Properties predicted by machine learning for possibly hypothetical materials:

[ML-r²SCAN] Sr3Tl5 in Cmcm, no. 63: predicted bandgap = 0.0 eV
[ML-r²SCAN] Ag2Ga3 in Fdd2: predicted bandgap = 0.0 eV
[ML-r²SCAN] Ac7Pa3TlOs6Pt5 in Cmcm: predicted bandgap = 0.0 eV
[ML-r²SCAN+rVV10] Si11H12FIRb4O3 in P1, no. 1: predicted bandgap = 2.8 eV
[ML-r²SCAN+rVV10] KYSeS in R3m, no. 160: predicted bandgap = 2.4 eV
[ML-r²SCAN+rVV10] Mg2AlC in P4/mmm, no. 123: predicted bandgap = 0.0 eV
[ML-r²SCAN] MgPd2AlGa in P4/nmm, no. 129: predicted bandgap = 0.0 eV
[ML-r²SCAN] Zn2GeS4 in I-42m, no. 121: predicted bandgap = 2.9 eV